Machine-learning estimates, not calculations

surrogate r2SCAN+rVV10 predicts that In4Se3(100) on a PbI2(0001) [4H polytype] substrate has a W_sep of 0.22 J m-2.

surrogate r2SCAN+rVV10 predicts that bcc W(111) on a MoB2(10-14) substrate has a W_sep of 4.34 J m-2.

surrogate r2SCAN+rVV10 predicts that Nb2Se3(10-1) on a HfGeTe4(010) substrate (remark: this method failed a lab check: work of separation) has a W_sep of 0.25 J m-2.

surrogate r2SCAN+rVV10 gives Sb2Te(0001) on an InAs(111)A substrate (remark: this method failed a lab check: work of separation) a W_sep of 0.41 J m-2.

surrogate r2SCAN+rVV10 gives tetragonal YSi2(001) on a Cu3Au(100) substrate a W_sep of 3.17 J m-2.

surrogate r2SCAN+rVV10 gives BaWO4(001) on a SmSF(001) substrate a W_sep of 0.91 J m-2.

surrogate r2SCAN+rVV10 predicts that LaB6(111) on a Mg2GeO4(111) substrate (remark: this method failed a lab check: work of separation) has a W_sep of 1.94 J m-2.

surrogate r2SCAN+rVV10 gives SrNbO3(010) on a cubic CdS(100) substrate (remark: this method failed a lab check: work of separation) a W_sep of 1.52 J m-2.

surrogate r2SCAN+rVV10 predicts that TiSi2(001) (Fddd) on a Ni2B(101) substrate has a W_sep of 3.94 J m-2.

surrogate r2SCAN+rVV10 predicts that TmAu(100) on a Zn3P2(001) substrate (remark: this method failed a lab check: work of separation) has a W_sep of 2.31 J m-2.

surrogate r2SCAN+rVV10 predicts that Pm-3m BaSnO3(100) on R-3m Ba2NF(10-14) has a W_sep of 2.83 J m-2.

surrogate r2SCAN+rVV10 predicts that VRh3(111) on a PbTe(100) substrate (remark: this method failed a lab check: work of separation) has a W_sep of 2.12 J m-2.

surrogate r2SCAN+rVV10 gives I4/mcm CoSn2(110) on I4/mcm KN3(112) (remark: this method failed a lab check: work of separation) a W_sep of 0.36 J m-2.

surrogate r2SCAN+rVV10 gives Ga(010) on CaMoO4(112) (scheelite structure) (remark: this method failed a lab check: a work of adhesion's change between two substrates) a W_sep of 0.62 J m-2.

surrogate r2SCAN+rVV10 gives Zr3GeO8(001) on a ZnO2H2(001) substrate a W_sep of 1.61 J m-2.

surrogate r2SCAN+rVV10 predicts that SrTiO3(100) on a SrCN2(01-12) substrate has a W_sep of 1.05 J m-2.